Approximate values: calculated results with some random noise added.

For the VBO (CdS relative to TbN) of hexagonal CdS(11$\bar{2}$0) on top of TbN(100) (remark: 4f levels left out), approximate r2SCAN+rVV10 with HSE06 band edges yields about -0.88 eV.
Entry for the complex formed by an O-site vacancy and In-site Hf in indium gallium zinc oxide (P2/m, ordered alloy): approximate HSE complex binding energy for neutral pair from neutral constituents (positive means attraction) = about -0.20 eV.
The approximate HSE functional places the (8+/6+) charge transition level below the CBM for the complex formed by an O-site vacancy and O-site C in alpha-aluminum(III) oxide (R$\bar{3}$c) (remark: the host may rearrange around C_O–v_O(+8); C_O–v_O(+8) may not be converged; C_O–v_O(+6) can rearrange into a lower defect; the host may rearrange around C_O–v_O(+6); C_O–v_O(+6) may not be converged) at about 7.80 eV.
With the approximate r2SCAN+rVV10 with HSE06 band edges functional, the VBO (SnS$_2$ relative to InOCl) for monolayer InOCl stacked on monolayer SnS$_2$ (remark: this method failed a lab check: barrier for holes) works out to about 1.05 eV.
The VBO (AlGaAs$_2$ relative to ScAlN$_2$) for AlGaAs$_2$(100) [zincblende (110)] on top of ScAlN$_2$(110) [wurtzite (10-10)], according to approximate r2SCAN+rVV10 with HSE06 band edges, is 1.55 eV.
Modelling interfacial O_i in Si$_{0.75}$Ge$_{0.25}$/Si(110) (1.19×10¹⁴ cm⁻²) (remark: the alloy is an ordered stand-in) with approximate HSE, one finds that the segregation energy from bulk Si is -0.15 eV.
At the approximate HSE level, the migration barrier in the (0 0 1) plane for $\mathrm{V_{Se}}$-mediated $\mathrm{Cl_{Se}}$ diffusion in bulk 2H-tungsten(IV) selenide (+1 charge state) is about 3.0 eV.
